Machine-learning estimates, not calculations

| formula | symmetry | system | functional | result |
|---|---|---|---|---|
| α-Al2O3 | R-3c | F on O's site next to Fe on Al's site | ML-estimated HSE06 hybrid DFT | pair binding energy (positive means attraction) for (F_O–Fe_Al)× formed from F_O• + Fe_Al′ 0.85 eV |
| diamond cubic Si | Fd-3m | Sb on Si's site next to interstitial Be | estimated HSE06 hybrid DFT | pair binding energy (positive means attraction) for (Sb_Si–Be_i)• formed from Sb_Si• + Be_i× 0.37 eV |